Estimates, from a fitted model

ML-estimated highest phonon frequency [cm⁻¹]
CuMnRb2C6N6: 2000
Sn0.26Pb0.74Se (Fm-3m): 46
GeTi: 340
Pd0.92Ni0.08: 220
La0.96Ce0.04Bi: 130
AlOBr: 850
K0.01Ag0.99CoO2.06 (P63/mmc, hexagonal): 660
Hf0.2Zr0.8SiO4 (I41/amd, tetragonal): 1000
MgTiS3 (P63/mmc): 400
Dy0.3La1.7Cu2In: 170
Se0.8S0.2 (P3221, trigonal): 340
Eu5Si2As6 (Pbam, orthorhombic): 360
LiSiSN: 850
K0.05Ag0.95InO2: 620
Na2Zr3Lu2O10: 770
AgIO6Sr2: 700
AgRbN2: 1500
MoAgS2: 450
CaGa6: 250
Ti2Lu2S7: 390
Pr6Br4O2: 300
CrAsH4S5: 2000
Ca2NI: 420
VSr2Cl5O17: 1200